Surrogate-model predictions

Calculations on Fd-3m YNi2(100) on top of Fm-3m ZrN(100) with surrogate r2SCAN+rVV10 yield a work of separation of 2.41 J/m².

Calculations on I41/amd YVO4(100) on top of R-3m Ca2PI(0001) with surrogate r2SCAN+rVV10 yield a work of separation of 0.22 J/m².

Calculations on Pm-3m SrZrO3(100) on top of Pmna PdP2O6(010) with surrogate r2SCAN+rVV10 yield a work of separation of 0.97 J/m².

With surrogate r2SCAN+rVV10, we obtain for I4/mmm Gd2BiO2(103) on top of Fm-3m NbC(100) a work of separation of 1.48 J/m².

With surrogate r2SCAN+rVV10, we obtain for Fd-3m LiGa(111) on P6/mmm YSi2(10-11) a work of separation of 1.17 J/m².

Calculations on Pb(001) on IrO2(101) (rutile structure) with surrogate r2SCAN+rVV10 (remark: this method has passed no lab check, and failed one on pairs that react) yield a work of separation of 1.74 J/m².

With surrogate r2SCAN+rVV10, we obtain for Co(0001) on MoO3(100) (molybdite structure) (remark: this method failed a lab check: a work of adhesion's change between two substrates) a work of separation of 1.35 J/m².

Calculations on La(001) in contact with antifluorite-type Na2O(110) with surrogate r2SCAN+rVV10 (remark: this method failed a lab check: a work of adhesion's change between two substrates) yield a work of separation of 1.36 J/m².

Calculations on P63/mcm Hf5Ge3(10-10) on top of Pnma GeSe(001) with surrogate r2SCAN+rVV10 (remark: this method failed a lab check: work of separation) yield a work of separation of 2.38 J/m².

Calculations on Fm-3m Ir(100) on top of P42/mnm MgH2(110) with surrogate r2SCAN+rVV10 (remark: this method failed a lab check: work of separation) yield a work of separation of 3.08 J/m².

With surrogate r2SCAN+rVV10, we obtain for Pm-3m VRh3(111) on top of P42/mnm TiO2(101) (remark: this method failed a lab check: work of separation) a work of separation of 2.23 J/m².

Calculations on Cmcm ZrSi2(010) on top of P-6m2 TaN(10-11) with surrogate r2SCAN+rVV10 yield a work of separation of 4.39 J/m².

With surrogate r2SCAN+rVV10, we obtain for Pnma Pt3Ge2(100) on top of P-3m1 Ho2O2Se(0001) (remark: this method failed a lab check: work of separation) a work of separation of 1.28 J/m².

With surrogate r2SCAN+rVV10, we obtain for C2/m NbAs2(001) on top of Immm Nb3B4(001) a work of separation of 3.99 J/m².

With surrogate r2SCAN+rVV10, we obtain for Pnma Cr3C2(101) on top of P63/mmc V2GaC(10-10) a work of separation of 4.64 J/m².

Calculations on CuPd(110) in contact with δ-MoN-type MoN(10−11) with surrogate r2SCAN+rVV10 (remark: this method has passed no lab check, and failed one on pairs that react) yield a work of separation of 3.17 J/m².

Calculations on Fd-3m Ti2C(100) on top of Fm-3m Pb(111) with surrogate r2SCAN+rVV10 yield a work of separation of 1.85 J/m².

With surrogate r2SCAN+rVV10, we obtain for I4/mmm TiH2(101) on top of P63/mmc Tc(10-11) a work of separation of 3.96 J/m².

With surrogate r2SCAN+rVV10, we obtain for Ibam SiS2(010) on R-3m RbLuO2(0001) a work of separation of 0.19 J/m².

With surrogate r2SCAN+rVV10, we obtain for P3112 V6C5(0001) on top of Pmmn CuTe(001) a work of separation of 0.8 J/m².

Calculations on I-42m Cu2ZnSiTe4(103) on I-42m Cu2CdSiTe4(103) with surrogate r2SCAN+rVV10 yield a work of separation of 1.23 J/m².

With surrogate r2SCAN+rVV10, we obtain for Fm-3m Al(111) on top of C2/m CoGe(001) a work of separation of 3.44 J/m².

With surrogate r2SCAN+rVV10, we obtain for P4/nmm PbBrF(001) on top of Fm-3m K2Te(111) a work of separation of 0.17 J/m².

Calculations on Pm-3m ZrRh3(111) on P21/c MoO2(10-1) with surrogate r2SCAN+rVV10 yield a work of separation of 2.88 J/m².

With surrogate r2SCAN+rVV10, we obtain for C2/m TiO(20-1) on top of P63/mmc WSe2(0001) (remark: this method failed a lab check: work of separation) a work of separation of 0.85 J/m².

With surrogate r2SCAN+rVV10, we obtain for P-31m SrSb2O6(10-12) on top of Fm-3m SrO(100) a work of separation of 1.03 J/m².

Calculations on I4/mcm Fe2B(211) on top of Fm-3m Co(110) with surrogate r2SCAN+rVV10 yield a work of separation of 4.47 J/m².

Calculations on Sc(0001) in contact with ζ-Fe2N-type W2C(101) with surrogate r2SCAN+rVV10 (remark: this method has passed no lab check, and failed one on pairs that react) yield a work of separation of 4.4 J/m².

With surrogate r2SCAN+rVV10, we obtain for Pm-3m NbIr3(110) on top of Pm-3m ScPt3(100) a work of separation of 5.08 J/m².

With surrogate r2SCAN+rVV10, we obtain for Fm-3m ThSe(100) on top of I-4 Cu2ZnGeTe4(100) (remark: this method failed a lab check: work of separation) a work of separation of 0.98 J/m².

With surrogate r2SCAN+rVV10, we obtain for TiAl(101) on MoN(10−11) (δ-MoN structure) (remark: this method has passed no lab check, and failed one on pairs that react) a work of separation of 3.92 J/m².

With surrogate r2SCAN+rVV10, we obtain for Fd-3m LaRu2(111) on top of R3m InSe(0001) (remark: this method failed a lab check: work of separation) a work of separation of 1.39 J/m².